# A fitted model's guesses for possibly hypothetical materials (not calculations)

Calculations on the (10-12) facet of LaGe3PtB (P6/mmm) with ML-r²SCAN yield a WF of 4.00 eV.

Calculations on the (11-23) surface of Ta2Co (R-3m) with ML-r²SCAN yield a WF of 4.31 eV.

With ML-r²SCAN, we obtain for the (001) facet of Ba2Pt3AuGa4 (P-4m2) a WF of 1.97 eV.

With ML-r²SCAN, we obtain for the (112) surface of IrCo5B2 (Immm) a WF of 4.98 eV.